SrSi/H-terminated diamond(110) contact by ML-r²SCAN with HSE06 band edges (remark: this method failed a lab check) → n-type barrier height 3.3 eV
Au₃Cu/AlAs(001) contact by ML-r²SCAN with HSE06 band edges (remark: this method failed a lab check) → n-type barrier height 1.1 eV
AuAl₂/Si(110) contact by ML-r²SCAN with HSE06 band edges (remark: this method failed a lab check) → n-type barrier height 0.7 eV
TiCr₂/AlGaSb₂(001) contact by ML-r²SCAN with HSE06 band edges (remark: this method failed a lab check) → n-type barrier height 0.5 eV
TiGa₃/InAs(100) contact by ML-r²SCAN with HSE06 band edges (remark: this method failed a lab check) → n-type barrier height -0.4 eV
LaPd₅/BP(001) contact by ML-r²SCAN with HSE06 band edges (remark: this method failed a lab check) → n-type barrier height 1.3 eV
NbPt2 on AlSb(001) by ML-r²SCAN with HSE06 band edges (remark: this method failed a lab check) → n-type barrier height 1.0 eV
TiNi/AlGaAs₂(001) contact by ML-r²SCAN with HSE06 band edges (remark: this method failed a lab check) → n-type barrier height 0.8 eV
CoAl/ZnO(101̄0) contact by ML-r²SCAN with HSE06 band edges (remark: this method failed a lab check) → n-type barrier height -0.3 eV
Nb6C5 on ZnO(0001) by ML-r²SCAN with HSE06 band edges (remark: this method failed a lab check) → n-type barrier height -0.3 eV
TiPdGe/Ge(110) contact by ML-r²SCAN with HSE06 band edges (remark: this method failed a lab check) → n-type barrier height 0.5 eV
Mo₃S₄/6H-SiC(0001̄) contact by ML-r²SCAN with HSE06 band edges (remark: this method failed a lab check) → n-type barrier height 1.4 eV
TaPt2 on diamond(001) by ML-r²SCAN with HSE06 band edges (remark: this method failed a lab check) → n-type barrier height 4.2 eV
VSi2 on 3C-SiC(110) by ML-r²SCAN with HSE06 band edges (remark: this method failed a lab check) → n-type barrier height 0.5 eV
TiCu2Al on Ge(001) by ML-r²SCAN with HSE06 band edges (remark: this method failed a lab check) → n-type barrier height 0.4 eV
VNi₂/Si(100) contact, with Ge segregation by ML-r²SCAN with HSE06 band edges (remark: this method failed a lab check) → n-type barrier height 0.6 eV
LaGe/AlGaN₂(0001̄) contact by ML-r²SCAN with HSE06 band edges (remark: this method failed a lab check) → n-type barrier height 2.2 eV
ZrOs on Si(001), with segregated In by ML-r²SCAN with HSE06 band edges (remark: this method failed a lab check) → n-type barrier height 0.3 eV
GdSi₂/Ge(100) contact by ML-r²SCAN with HSE06 band edges (remark: this method failed a lab check; 4f levels left out) → n-type barrier height 0.4 eV
Mo₂B/AlGaAs₂(001) contact by ML-r²SCAN with HSE06 band edges (remark: this method failed a lab check) → n-type barrier height 0.9 eV
IrO₂/α-Ga₂O₃(0001) contact by ML-r²SCAN with HSE06 band edges (remark: this method failed a lab check) → n-type barrier height 2.5 eV
ScNiSi/N-terminated diamond(100) contact by ML-r²SCAN with HSE06 band edges (remark: this method failed a lab check) → n-type barrier height 3.5 eV
LaZn5 on CdS(0001) by ML-r²SCAN with HSE06 band edges (remark: this method failed a lab check) → n-type barrier height -0.4 eV
Mo₂S₃/AlP(001) contact by ML-r²SCAN with HSE06 band edges (remark: this method failed a lab check) → n-type barrier height 0.8 eV
TiAl₂/Si(111) contact, with Te segregation by ML-r²SCAN with HSE06 band edges (remark: this method failed a lab check) → n-type barrier height 0.2 eV
BeCu/Si(110) contact by ML-r²SCAN with HSE06 band edges (remark: this method failed a lab check) → n-type barrier height 0.5 eV
Zr₆FeAl₂/AlGaN₂(101̄0) contact by ML-r²SCAN with HSE06 band edges (remark: this method failed a lab check) → n-type barrier height 1.6 eV
YNi/SiGe(100) contact by ML-r²SCAN with HSE06 band edges (remark: this method failed a lab check) → n-type barrier height 0.4 eV
YAs on SiGe(001) by ML-r²SCAN with HSE06 band edges (remark: this method failed a lab check) → n-type barrier height 0.5 eV
PdCu on SiGe(001) by ML-r²SCAN with HSE06 band edges (remark: this method failed a lab check) → n-type barrier height 0.7 eV
TaAl3 on O-terminated diamond(001) by ML-r²SCAN with HSE06 band edges (remark: this method failed a lab check) → n-type barrier height 3.1 eV
NbIr3 on diamond(001) by ML-r²SCAN with HSE06 band edges (remark: this method failed a lab check) → n-type barrier height 4.4 eV